| formula | symmetry | system | theory | remark | (0/−1) acceptor level above the valence band [eV] |
|---|---|---|---|---|---|
| BaWN3 | P1 | interstitial Ba | ML-r2SCAN with HSE06 band edges | further charges may be stable | 1.76 |
| Sr6ScAl(BO3)6 | R-3, #148 | N on the O site | ML-r2SCAN with HSE06 band edges | further charges may be stable | 2.78 |
| Y3CuGeSe7 | P63, #173 | Al on the Ge site | ML-r2SCAN with HSE06 band edges | further charges may be stable | 0.12 |
| antimony triselenide | C2/m, #12 | O on the Sb site | ML-DD-RSH-CAM | further charges may be stable | 0.09 |
| AlSbF6 | R-3, #148 | F vacancy defect | ML-HSE06 hybrid DFT | further charges may be stable | 4.01 |
| Na3SbO3 | I-43m | N on O's site | ML-r2SCAN with HSE06 band edges | further charges may be stable | 2.03 |
| Sr2CdP2 | Cmc21, #36 | Li on the Sr site | ML-r2SCAN+rVV10 with HSE06 band edges | further charges may be stable | 0.04 |
| MgGeAsP | I212121, #24 | As vacancy defect | ML-r2SCAN with HSE06 band edges | further charges may be stable | 0.78 |
| MgCdTe2 | I-42d | Cd on Te's site | ML-HSE06 hybrid DFT | further charges may be stable | 2.19 |
| SrLaCuTeS2 | Cmcm | Mg on La's site | ML-r2SCAN+rVV10 with HSE06 band edges | further charges may be stable | 0.19 |
| AgHg2AlTe4 | I-42m | N on Te's site | ML-HSE06 hybrid DFT | further charges may be stable | 0.02 |
| ZnNi3As4O14 | Ibam | interstitial O | ML-r2SCAN with HSE06 band edges | further charges may be stable | 2.07 |
| CaZnSe2 | Pnma, #62 | Se-on-Zn antisite | ML-HSE06 hybrid DFT | further charges may be stable | 1.47 |
| Cs2MgS3 | P21/c, #14 | N on the S site | ML-HSE06 hybrid DFT | further charges may be stable | 2.10 |
| C2Cl4F2 | C2/m | F vacancy | ML-DD-RSH-CAM | further charges may be stable | 6.23 |
| CaCu2O4 | I41/a, #88 | C on the O site | ML-HSE06 hybrid DFT | further charges may be stable | 2.06 |
| K3RbCa4F12 | Pnma, #62 | S on the F site | ML-HSE06 hybrid DFT | further charges may be stable | 4.80 |
| Cu2BaSnTe4 | I-42m, #121 | Ba vacancy defect | ML-r2SCAN+rVV10 with HSE06 band edges | further charges may be stable | 0.03 |
| BaLiSeF | P4/nmm, #129 | Li-on-Ba antisite | ML-r2SCAN with HSE06 band edges | further charges may be stable | 0.55 |
| lanthanum oxychloride | R-3m, #166 | Cl vacancy defect | ML-HSE06 hybrid DFT | further charges may be stable | 5.07 |
| Nb2Ni3S8 | Pbam, #55 | Ni vacancy defect | ML-HSE06 hybrid DFT | further charges may be stable | 0.58 |
| BIn2N3 | Cc | N vacancy | ML-DD-RSH-CAM | further charges may be stable | 2.19 |
| lithium gallium oxide | P21/c, #14 | Ga-on-Li antisite | ML-r2SCAN with HSE06 band edges | further charges may be stable | 4.76 |
| Zn3BeO4 | I-42m, #121 | Li on the Be site | ML-HSE06 hybrid DFT | further charges may be stable | 0.33 |
| Y2Si2O7 | P21/c | Zr on Y's site | ML-HSE06 hybrid DFT | further charges may be stable | 6.52 |
| ordered Ga0.75Sc0.25N | Pm, #6 | N vacancy defect | ML-HSE06 hybrid DFT | further charges may be stable | 3.20 |
| Ag3NbSe2S2 | Cmm2, #35 | Mo on the Nb site | ML-r2SCAN+rVV10 with HSE06 band edges | further charges may be stable | 1.92 |
| CuPdSbSe3 | P212121, #19 | F on the Se site | ML-r2SCAN+rVV10 with HSE06 band edges | further charges may be stable | 0.75 |
| aluminum antimonide | P63mc, #186 | Fe on the Al site | ML-HSE06 hybrid DFT | further charges may be stable | 0.33 |
| Cu2ZnSiTe3S | Cm, #8 | Nb on the Si site | ML-r2SCAN with HSE06 band edges | further charges may be stable | 0.90 |
| Ge(SeO3)2 | P21/c, #14 | Ce on the Ge site | ML-r2SCAN with HSE06 band edges | further charges may be stable | 4.00 |
| Al3Si4Te3S | P4mm | N on Te's site | ML-r2SCAN with HSE06 band edges | further charges may be stable | 0.15 |